{"formula": "Sr2P4O12·6H2O", "sg": "P-1", "xc": "ML-r2SCAN", "static εr": 5.99}
{"formula": "triclinic ZnSnP2O7", "sg": "No. 2", "xc": "ML-r2SCAN", "static εr": 12.8}
{"formula": "tetragonal Cd4Te2SeS", "sg": "No. 121", "xc": "ML-r2SCAN and r2SCAN+rVV10", "static εr": 10.4}
{"formula": "monoclinic CsFeO2", "sg": "No. 4", "xc": "ML-r2SCAN and r2SCAN+rVV10", "static εr": 9.9}
{"formula": "monoclinic MgAlNbO5", "sg": "No. 15", "xc": "ML-r2SCAN", "static εr": 35.7}
{"formula": "PdTeBr2", "sg": "P-1", "xc": "ML-r2SCAN and r2SCAN+rVV10", "static εr": 22.5}
{"formula": "monoclinic Ag2SrGeO4", "sg": "No. 7", "xc": "ML-r2SCAN", "static εr": 11.6}
{"formula": "triclinic CsTl5O8", "sg": "No. 2", "xc": "ML-r2SCAN", "static εr": 19.4}
{"formula": "triclinic Lu2SiTeSeO9", "sg": "No. 2", "xc": "ML-PBE0", "static εr": 10.4}
{"formula": "trigonal LaMnAsS6", "sg": "No. 149", "xc": "ML-r2SCAN+U and HSE06", "static εr": 20.3}
{"formula": "AlCr5PO17", "sg": "I-4", "xc": "ML-r2SCAN+U and HSE06", "static εr": 6.03}
{"formula": "orthorhombic Y2AsTaO7", "sg": "No. 74", "xc": "ML-r2SCAN+U and HSE06", "static εr": 48.4}
{"formula": "orthorhombic Cs2Sb3", "sg": "No. 36", "xc": "ML-r2SCAN and r2SCAN+rVV10", "static εr": 10.2}
{"formula": "tetragonal SrYCuS3", "sg": "No. 88", "xc": "ML-r2SCAN", "static εr": 15.4}
{"formula": "orthorhombic BaSrTiO4", "sg": "No. 62", "xc": "ML-r2SCAN", "static εr": 14.9}
{"formula": "Nd2Si2O7", "sg": "P41212", "xc": "ML-r2SCAN", "static εr": 10.7}
{"formula": "monoclinic C12H12N2O2", "sg": "No. 14", "xc": "ML-r2SCAN", "static εr": 4.12}
{"formula": "HfSc2Zn4Bi2O14", "sg": "R-3", "xc": "ML-r2SCAN+U, with HSE06's ε∞", "static εr": 21.7}
{"formula": "orthorhombic NaCaF3", "sg": "No. 62", "xc": "ML-r2SCAN", "static εr": 8.7}
{"formula": "Dy2SiO5", "sg": "C2/c", "xc": "ML-r2SCAN", "static εr": 11.0}
{"formula": "Zn(NH3)CO3", "sg": "Pna21", "xc": "ML-HSE06", "static εr": 4.54}
{"formula": "trigonal CsY2AuO4", "sg": "No. 164", "xc": "ML-r2SCAN and HSE06", "static εr": 12.1}
{"formula": "monoclinic CrPSe2S2", "sg": "No. 12", "xc": "ML-r2SCAN+rVV10 and HSE06", "static εr": 8.7}
{"formula": "trigonal Cr2Nb4O9", "sg": "No. 165", "xc": "ML-r2SCAN+U, with HSE06's ε∞", "static εr": 17.3}
{"formula": "orthorhombic Rb2AgNbSe4", "sg": "No. 70", "xc": "ML-r2SCAN and r2SCAN+rVV10", "static εr": 7.3}
{"formula": "rhombohedral Ra2SrPoO6", "sg": "No. 146", "xc": "ML-r2SCAN", "static εr": 18.1}
{"formula": "tetragonal Sr2Ca2SbPS", "sg": "No. 107", "xc": "ML-r2SCAN and r2SCAN+rVV10", "static εr": 22.8}
{"formula": "RbNa3YEr3Se8", "sg": "R-3m", "xc": "ML-r2SCAN", "static εr": 12.5}
{"formula": "Sr2Ga4Ge2Te5Se3", "sg": "Cmcm", "xc": "ML-r2SCAN and r2SCAN+rVV10", "static εr": 16.6}
{"formula": "BeBi2Nb2O9", "sg": "Pbcn", "xc": "ML-HSEsol", "static εr": 53.5}
{"formula": "ScHo3O6", "sg": "R3c", "xc": "ML-r2SCAN", "static εr": 14.0}
{"formula": "hexagonal Mg(OH)Cl", "sg": "No. 186", "xc": "ML-PBE0", "static εr": 6.30}